1. CuV3 (Pm-3n, no. 223): ML-r²SCAN, quasi-harmonic to first order αV/3 at 300 K (r2SCAN) 8.5 ×10⁻⁶ K⁻¹
2. Ag2Ca3Cu6I12Na (P-1, no. 2): ML-DFT-r2SCAN compression modulus 16.7 GPa
3. BiGa4Li7O12 (Pmn21, no. 31): ML-DFT-r2SCAN ion-clamped dielectric constant (r²SCAN) 3.49
4. amorphous Si76Ba24 oxide: ML-r²SCAN with HSE06's shift (remark: a learned potential made the glass; this method failed a lab check) estimated Tauc bandgap Eg 6.32 eV
5. Ag15Ge6In2O24Y (P-1, no. 2): ML-DFT-HSE06 estimated band-gap energy 1.47 eV
6. LiF(100)/ZnAs(100) interface: ML-r²SCAN+rVV10 with HSE06 band edges VBM of the film relative to the substrate -4.65 eV
7. amorphous aluminum barium silicon boron oxide (Al0.53Ba0.17Si0.15B0.15O1.49): ML-r²SCAN+rVV10 (remark: a learned potential made the glass) mass density (ρ) 3.27 g/cm^3
8. monolayer WSi2N4/Td-MoTe2: ML-r²SCAN+rVV10 with HSE06 band edges (remark: this method failed a lab check) Schottky barrier to the conduction band 1.68 eV
9. BCa3N3 (P4/mmm, no. 123), sulfur replacing nitrogen: ML-DFT-HSE06 (remark: further charges may be stable) (1+/0) level relative to the valence band maximum 1.27 eV
10. SSb3Sc5 (P63/mcm, no. 193): ML-r²SCAN+rVV10 compression modulus 88 GPa
11. CsO6TaW (P4122, no. 91), (110) slab: ML-DFT-r2SCAN IP 6.10 eV
12. OsAsSe (P21/c), (12-1) surface: ML-r²SCAN+rVV10 γ_surf 1.69 J/m²